# Output of a DFT surrogate for real and hypothetical materials (not simulated directly)

When tetragonal Ti2MgO4 (space group I4122, #98) is calculated with ML-r²SCAN, the bulk modulus B0 is 169 GPa.